At the ML-r2SCAN+rVV10 level, FeOCl-type HfNCl (remark: without LO-TO splitting) shows a top optical phonon of 674 cm⁻¹.

According to ML-r2SCAN+U, ZnFe2(VO4)2(OH)2 (space group P-1) (remark: without LO-TO splitting) has a top optical phonon of 3555 cm⁻¹.

According to ML-r2SCAN, YGd$_{2}$O$_{7}$Cl (space group P2/c) (remark: without LO-TO splitting) has a top optical phonon of 1041 cm⁻¹.

At the ML-r2SCAN level, Ta$_{2}$Ga$_{3}$Al$_{3}$ (space group P6/mmm) (remark: without LO-TO splitting) shows a top optical phonon of 360 cm⁻¹.

At the ML-r2SCANh level, CaO$_{3}$ (space group Aea2) (remark: without LO-TO splitting) shows a top optical phonon of 961 cm⁻¹.

According to ML-r2SCAN, Tl$_{2}$WSe$_{4}$ (space group Pnma) (remark: without LO-TO splitting) has a top optical phonon of 322 cm⁻¹.

According to ML-r2SCAN+U+rVV10, CrBr$_{2}$ (space group P6$_{1}$22) (remark: without LO-TO splitting) has a top optical phonon of 280 cm⁻¹.

According to ML-r2SCAN, SrBiAgS$_{3}$ (space group I$\bar{4}$) (remark: without LO-TO splitting) has a top optical phonon of 265 cm⁻¹.